Machine-learning estimates, not calculations

formula; symmetry; system; functional; remark; result
zinc-blende SiGe; -; Pd dopant on a Si site complexed with a H interstitial defect, ordered alloy phase; surrogate DFT-HSE06; -; binding energy (positive if they attract) (Fermi level at mid-gap) 0.9 eV
gallium nitride; -; Sn dopant on a Ga site complexed with a W dopant on a Ga site; ML-estimated DFT-HSE06; shallow levels aren't counted; transition level above valence band (+4/+3) 0.71 eV
α-quartz germanium dioxide; -; Na dopant on a Ge site complexed with a Nb dopant on a Ge site; ML-estimated DFT-HSE06; -; binding energy (positive if they attract) (Fermi level at the host's own trapped hole's level) -0.09 eV
4H-SiC; P63mc; N on C's site next to Ti on C's site; surrogate DFT-HSE06; -; binding energy (positive if they attract) (N_C(+1) + Ti_C(+2) → N_C–Ti_C(+3)) -0.39 eV
orthorhombic yttrium fluoride; -; Ni_{i} migration, 1+ charge state; estimated DFT-r2SCAN; -; migration barrier 1.25 eV
monoclinic zirconia; -; Ca dopant on a Zr site complexed with a C interstitial defect; surrogate DFT-HSE06; -; binding energy (positive if they attract) (between neutral defects) 4.67 eV
aluminum nitride; -; Zn dopant on an Al site complexed with an O interstitial defect; surrogate DFT-HSE06; shallow levels aren't counted; transition level above valence band (0/-1) 1.35 eV
2H-WS2; P63/mmc; F on S's site next to Li on W's site; surrogate DFT-HSE06; -; binding energy (positive if they attract) (between neutral defects) 2.61 eV
HfZrO4; Pc; Be on Zr's site next to a vacancy of O, an ordered alloy; ML-estimated DFT-HSE06; -; binding energy (positive if they attract) (Be_Zr(0) + v_O(+2) → Be_Zr–v_O(+2)) 1.8 eV
beta-Si3N4; P63/m; Li on Si's site next to Sn on Si's site; ML-estimated DFT-HSE06; -; binding energy (positive if they attract) (Li_Si(-1) + Sn_Si(0) → Li_Si–Sn_Si(-1)) 0.48 eV
h-boron nitride; P63/mmc; Re dopant on a B site complexed with a Re dopant on a B site; ML-estimated DFT-HSE06; -; binding energy (positive if they attract) (between neutral defects) 1.95 eV
alpha-quartz SiO2; P3221; interstitial Cu next to interstitial Na; ML-estimated DFT-HSE06; -; binding energy (positive if they attract) (Cu_i(-1) + Na_i(-1) → Cu_i–Na_i(-2)) -0.01 eV
bixbyite indium oxide; -; Ga dopant on an In site complexed with a Li dopant on an In site; ML-estimated DFT-HSE06; -; binding energy (positive if they attract) (Ga_In(0) + Li_In(-1) → Ga_In–Li_In(-1)) 0.25 eV
gallium arsenide; -; B dopant on a Ga site complexed with a F interstitial defect; ML-DFT-HSE06; -; binding energy (positive if they attract) (Fermi level at the valence band's top) 0.27 eV
gallium phosphide; -; Ba dopant on a Ga site complexed with a Br dopant on a P site; surrogate DFT-HSE06; -; binding energy (positive if they attract) (Fermi level at the valence band's top) 0.5 eV
wurtzite beryllium oxide; -; interstitial vanadium diffusion, neutral charge state; estimated DFT-r2SCAN; -; migration barrier 1.42 eV